Approximate values from a learned model for materials that may not exist (not calculations).

an ML model of the study of adsorption in HSE06+D4 (starting from r2SCAN's structures) gives the (001) surface plane of orthorhombic ScNi2B2 [Fddd] an adsorption energy of H by HSE06+D4 of -0.90 eV.

ML-r2SCAN with HSE06 band edges predicts that a MoIr3/CdZnTe2 (001) stack (remark: this method failed a lab check) has an electron barrier of 0.97 eV.

ML-r2SCAN+rVV10 gives an Ir (001) coating on CoSi2 (110) (remark: this method failed a lab check) a work of separation of 5.26 J/m².

ML-HSE06 + spin-orbit coupling gives a Si1−xGex (x = 0.875)/GaP heterostructure grown on GaAs(001) (remark: this method failed a lab check) an electron barrier from the first layer into the second of -0.05 eV.